Properties predicted by machine learning (not calculations).

KBaGaC$_6$(01-11) slab in P-3m1, no. 164 by ML-RPBE → E$_{ad}$ of N using RPBE 0.70 eV
RuNiP(210) slab in Pnma, no. 62 by an ML model of the study of adsorption in HSE06 (starting from r2SCAN's structures) → ΔE$_{ads}$(H$_2$O) at the HSE06 level -0.59 eV
MnCo$_2$Sn$_3$(130) slab in Cmmm, no. 65 by ML-RPBE → energy of adsorption of COOH (GGA-RPBE) -0.82 eV
TbPdCu$_2$(151) slab in Cmcm, no. 63 by ML-RPBE → E$_{ad}$ of H using RPBE -0.38 eV
Ni$_2$Al(014) slab in Pnma, no. 62 by an ML model of the study of adsorption in HSE06 (starting from r2SCAN's structures) → HSE06 adsorption energy of N -0.17 eV
Au4Hg2Cd3 in I4/mmm, (103) surface by ML-RPBE → energy of adsorption of OH (GGA-RPBE) 0.48 eV
CoPd$_7$(112) slab in I4/mmm, no. 139 by ML-RPBE → energy of adsorption of COOH (GGA-RPBE) -0.55 eV
PtAl in P213, (100) surface by an ML model of the study of adsorption in HSE06+D4 (starting from r2SCAN's structures) → adsorption energy E$_{ads}$ of CO calculated using HSE06 with the D4 dispersion correction -1.43 eV
KCu$_2$(0001) slab in P6$_3$/mmc, no. 194 by ML-DFT-r2SCAN → adsorption energy E$_{ads}$ of H at the r2SCAN level -0.39 eV
Ba$_2$SiAs$_3$(001) slab in Cmce, no. 64 by ML-DFT-r2SCAN → adsorption energy E$_{ads}$ of H at the r2SCAN level -0.02 eV
Sc$_3$Rh$_5$Si$_2$(100) slab in Pmmm, no. 47 by ML-RPBE → energy of adsorption of CH$_3$ (GGA-RPBE) 0.35 eV
MgZrN$_2$(10-10) slab in P6$_3$/mmc, no. 194 by ML-RPBE → E$_{ad}$ of N using RPBE 1.18 eV
U$_2$Tc(111) slab in Cmmm, no. 65 by ML-DFT-r2SCAN → adsorption energy E$_{ads}$ of H at the r2SCAN level -0.77 eV
CaHg4 in I4/m, (130) surface by ML-DFT-r2SCAN → adsorption energy E$_{ads}$ of S at the r2SCAN level -1.17 eV
B2 FeAl(110) slab by an ML model of the study of adsorption in HSE06+D4 (starting from r2SCAN+rVV10's structures) → HSE06-D4 E$_{ad}$ of S -1.99 eV
ordered Cd$_{0.5}$Zn$_{0.5}$S(110) slab in I-42d, no. 122 by an ML model of the study of adsorption in HSE06 (starting from r2SCAN+rVV10's structures) → HSE06 adsorption energy of O 2.52 eV
Pd$_8$InSb$_2$(100) slab in C2/m, no. 12 by an ML model of the study of adsorption in HSE06+D4 (starting from r2SCAN+rVV10's structures) → adsorption energy E$_{ads}$ of CO calculated using HSE06 with the D4 dispersion correction -1.50 eV
Ti$_4$InSb(22-1) slab in C2/m, no. 12 by ML-DFT-r2SCAN → adsorption energy E$_{ads}$ of H at the r2SCAN level -1.30 eV
SnCu$_3$Ru$_4$O$_{12}$(100) slab in Im-3, no. 204 by ML-DFT-r2SCAN → adsorption energy E$_{ads}$ of O at the r2SCAN level 1.32 eV
La$_3$ScHf$_4$O$_{14}$(11-20) slab in R-3m, no. 166 by an ML model of the study of adsorption in HSE06+D4 (starting from r2SCAN's structures) → HSE06-D4 E$_{ad}$ of O 0.76 eV
Zr3SnN in Cmcm, (130) surface by ML-RPBE → energy of adsorption of CO (GGA-RPBE) -2.19 eV
AlPdW(0001) slab in P3m1, no. 156 by ML-DFT-r2SCAN → adsorption energy E$_{ads}$ of H at the r2SCAN level -0.18 eV
W$_7$GeSi$_4$(102) slab in P4/nmm, no. 129 by ML-DFT-r2SCAN → adsorption energy E$_{ads}$ of O at the r2SCAN level -1.60 eV
HfSr$_2$N$_3$(103) slab in Immm, no. 71 by ML-RPBE → E$_{ad}$ of N using RPBE 0.17 eV
NdIrHf$_2$(131) slab in Cmcm, no. 63 by ML-RPBE → E$_{ad}$ of O using RPBE -3.15 eV
Sr$_5$Au$_2$Bi$_3$Sb$_2$(01-14) slab in P-3m1, no. 164 by an ML model of the study of adsorption in HSE06+D4 (starting from r2SCAN+D4's structures) → HSE06-D4 E$_{ad}$ of H -0.26 eV
Ta$_2$WSi$_2$(101) slab in P4/mbm, no. 127 by ML-RPBE → E$_{ad}$ of O using RPBE -1.62 eV
erbium palladium sulfide ErPd3S4 in Pm-3n, #223, (100)-oriented surface by ML-RPBE → E$_{ad}$ of Cl using RPBE -1.09 eV
Mg$_{12}$Mn$_8$Zn$_5$In$_{20}$(107) slab in I4/mmm, no. 139 by ML-RPBE → E$_{ad}$ of O using RPBE -1.05 eV
ScFe$_4$B(131) slab in Cmmm, no. 65 by ML-RPBE → energy of adsorption of CH$_3$ (GGA-RPBE) 0.16 eV
Ti$_3$Si$_2$Ag(001) slab in P4/mmm, no. 123 by an ML model of the study of adsorption in HSE06 (starting from r2SCAN's structures) → ΔE$_{ads}$(OH) at the HSE06 level -0.55 eV
Ca$_{16}$Pt$_7$(131) slab in C2/m, no. 12 by ML-RPBE → E$_{ad}$ of H using RPBE -0.50 eV